| crystal | space group | theory | remark | result |
|---|---|---|---|---|
| amorphous In4Sb22Te74 | - | ML-r2SCAN+rVV10 | a learned potential made the glass | ρ 5.87 g/cm3 |
| C9H7I2Mo | P-1, No. 2 | ML-r2SCAN+rVV10 | - | hole eff. mass 7.8 m0 |